Within ML-r²SCAN+rVV10, GeCl$_2$F$_2$ (space group C2/c, #15) is found to have a shear modulus G of 5.0 GPa. the AlAs$_{1-x}$Sb$_x$ (x = 0.5625)/AlAs$_{1-x}$P$_x$ (x = 0.0625) interface grown on AlP$_{0.8125}$Sb$_{0.1875}$(001) was studied in ML-HSE06 + SOC (remark: this method failed a lab check), where its ΔE$_c$ (second layer relative to the first layer) equals 0.10 eV. Within ML-r²SCAN and r²SCAN+rVV10, lithium indium silver phosphide (Li$_3$In$_{28}$Ag$_9$P$_{32}$) (space group I-4m2, #119) is found to have a static k value of 15.4. Within ML-r²SCAN+rVV10 with HSE06 band edges, Pa-3 PdAs2(100) on P6322 SrTa4O11(11-20) (remark: this method failed a lab check) is found to have an electron Schottky barrier of 1.61 eV. Ti10In8Cu3Sn4Rh (space group I4/mcm) was studied in ML-DFT (r2SCAN), where its shear modulus G equals 54 GPa. a film of NdSe(100) [Fm-3m] on W(110) [Im-3m] was studied in ML-r²SCAN+rVV10 (remark: this method failed a lab check), where its interfacial work of separation equals 2.11 J m⁻². Within ML-hybrid DFT (HSE06), K2PO3F (space group Pnma) is found to have a clamped-ion dielectric permittivity ε(∞) of 2.13. Re3La on amorphous Al2O3 with 4.5 O/nm² between them was studied in ML-DFT (r2SCAN) (remark: a learned potential made the glass), where its work per unit area to separate the interface without relaxation equals 2.41 J m⁻². Within ML-hybrid DFT (HSE06), calcium metaphosphate (CaP$_2$O$_6$) (space group C2/c, #15) is found to have a formation energy of -2.63 eV/atom. Rb$_3$SbS$_3$ (space group P2$_1$3, #198) was studied in ML-hybrid DFT (HSE06), where its predicted band-gap energy equals 3.62 eV. Arsenic replacing selenium (AsSe) in Cd$_2$ZnTe$_2$Se (space group Cmc2$_1$, #36) (under the most favorable growth conditions for the defect) was studied in ML-r²SCAN+rVV10 with HSE06 band edges (remark: further charges may be stable), where its formation energy ΔE$_f$ with the Fermi level at the center of the bandgap equals 0.38 eV. Within ML-DFT (r2SCAN), a (20-21)-oriented YHTe surface (space group P-6m2, #187) is found to have an E$_{surf}$ of 0.86 J m⁻². an Al(100) [Fm-3m]/RbBr(100) [Fm-3m] Schottky contact was studied in ML-r²SCAN+rVV10 with HSE06 band edges (remark: this method failed a lab check), where its electron Schottky barrier equals 2.61 eV. A (021) slab of magnesium molybdate (MgMoO$_4$) (space group Cmm2, #35) (from the bulk band edges) was studied in ML-r²SCAN+U, where its valence band maximum below the vacuum level equals 8.07 eV. the ZnS(110) [F-43m]/La$_2$O$_3$(0001) [P-3m1] heterojunction was studied in ML-r²SCAN+rVV10 with HSE06 band edges, where its ΔE$_v$ (film relative to the substrate) equals 1.01 eV. a MnIr(112) [P4/mmm]/GaAs(100) [F-43m] Schottky contact was studied in ML-r²SCAN+rVV10 with HSE06 band edges (remark: this method failed a lab check), where its electron Schottky barrier equals 1.05 eV. Within ML-r²SCAN+rVV10 with HSE06 band edges, the Pd(111)/monolayer phosphorene contact (remark: this method failed a lab check) is found to have an electron Schottky barrier of 0.50 eV. Within ML-r²SCAN+rVV10, rubidium lithium cadmium selenide (RbLiCdSe$_2$) (space group I-4m2, #119) is found to have a predicted band-gap energy of 2.04 eV. A (100) slab of thallium zinc tin oxide (Tl$_2$ZnSnO$_4$) (space group I-4, #82) was studied in ML-DFT (r2SCAN), where its E$_{ads}$ of H$_2$O (r2SCAN) equals -0.73 eV. Within ML-DFT (r2SCAN), a (010) slab of Rh-Hf compound RhHf (space group Pnma, #62) is found to have an E$_{surf}$ of 1.91 J m⁻². Rb2GeSe3 (space group P-1) was studied in ML-DFT (PBEsol), where its bulk modulus equals 14.0 GPa. amorphous 34.3Al$_2$O$_3$·57.1SiO$_2$·8.6B$_2$O$_3$ was studied in ML-r²SCAN+rVV10 (remark: a learned potential made the glass), where its mass density (ρ) equals 2.53 g/cm3. Within ML-DFT (r2SCAN), ScNi in contact with Ge(111) is found to have an interface energy per unit area of -0.66 J m⁻². ZnGaAlF6 (space group P312) was studied in ML-hybrid DFT (HSE06), where its predicted band-gap energy equals 5.45 eV.